Estimated by a model fitted to DFT

cubic Ir3Ge7(100)/tetragonal NbPd3(001) junction
functional: ML-estimated r²SCAN+rVV10
interfacial work of separation: 3.47 J/m²

cubic RbF(100)/tetragonal SrMoO4(001) junction
functional: ML-estimated r²SCAN+rVV10
interfacial work of separation: 0.61 J/m²

tetragonal Ti5Se4(100)/hexagonal NbN(10-10) junction
functional: ML-estimated r²SCAN+rVV10
interfacial work of separation: 0.74 J/m²

cubic MgCu2(110)/cubic Rb2PtCl6(110) junction
functional: ML-estimated r²SCAN+rVV10
remark: this method failed a lab check: work of separation
interfacial work of separation: 1.46 J/m²

cubic Ag(110)/tetragonal Hf3Ge2(110) junction
functional: ML-estimated r²SCAN+rVV10
interfacial work of separation: 2.78 J/m²

Cmcm Fe3Al2Si4(021) on I41md NbP(001)
functional: ML-estimated r²SCAN+rVV10
interfacial work of separation: 4.03 J/m²

tetragonal Gd2BiO2(001)/cubic CaS(100) junction
functional: ML-estimated r²SCAN+rVV10
remark: this method failed a lab check: work of separation
interfacial work of separation: 0.99 J/m²

hexagonal Zr2InN(0001)/rhombohedral TeO3(0001) junction
functional: ML-estimated r²SCAN+rVV10
remark: this method failed a lab check: work of separation
interfacial work of separation: 7.97 J/m²

orthorhombic LaInO3(100)/hexagonal PrBr3(10-10) junction
functional: ML-estimated r²SCAN+rVV10
interfacial work of separation: 0.54 J/m²

monoclinic TaAs2(10-1)/tetragonal TaRu(101) junction
functional: ML-estimated r²SCAN+rVV10
interfacial work of separation: 2.69 J/m²

tetragonal Hf2Si(001)/orthorhombic LaAsTe(101) junction
functional: ML-estimated r²SCAN+rVV10
remark: this method failed a lab check: work of separation
interfacial work of separation: 1.89 J/m²

orthorhombic SrSn(001)/cubic CoSi2(111) junction
functional: ML-estimated r²SCAN+rVV10
interfacial work of separation: 1.62 J/m²